Surrogate-model predictions for possibly hypothetical materials.

BaCo2O2 (space group I41/amd) by ML-DFT-HSE06 => electronic dielectric constant 5.54
hexagonal Sc (space group P6/mmm, hexagonal), dilute In impurity by ML-DFT-r2SCAN => solution energy relative to the elemental solute -1.31 eV
amorphous 50.4Nb<sub>2</sub>O<sub>5</sub>-49.6GeO<sub>2</sub> (mol%) by ML-r²SCAN+rVV10 (remark: a learned potential made the glass) => density 3.97 g/cm³
TiZnNa₂S₄ (space group I4̄), vacancy on the sulfur sublattice by ML-DD-RSH-CAM (remark: further charges may be stable) => (0/-) thermodynamic transition level above the valence band edge 3.70 eV
amorphous Sb12Te88 by ML-r²SCAN+D3 (remark: a learned potential made the glass) => form. energy 0.08 eV/atom
tetragonal Pt<sub>2</sub>VZn (space group P4/mmm, tetragonal), (001) surface by ML-DFT-r2SCAN => work function Φ 4.08 eV
tetragonal CaAu<sub>6</sub>Zn<sub>2</sub> (space group P4<sub>2</sub>/mnm, tetragonal), neutral Zn vacancy, in the zinc-rich limit by ML-DFT-r2SCAN => formation energy E<sub>f</sub> 0.96 eV
In dissolved in Ni at 400 K by ML-DFT-r2SCAN => free energy of grain boundary segregation -0.74 eV